Rh(111) on rock salt-type NaCl(001) by ML-r2SCAN+rVV10 (remark: this method failed a lab check) => W_sep 0.54 J m⁻²
Pd(001) on rock salt-type ZrN(110) by ML-r2SCAN+rVV10 (remark: this method failed a lab check) => W_sep 3.87 J m⁻²